Approximate values from a learned model.

We ran ML-r²SCAN on GeTeS glass (atomic ratio Ge:Te:S = 24:14:62) (remark: a learned potential made the glass) and found that its static dielectric constant is 7.6.

When orthorhombic BaSrMnSe3 [Cmcm, orthorhombic] is calculated with ML-r2SCAN+rVV10, the hole mass is 3.4 m_e.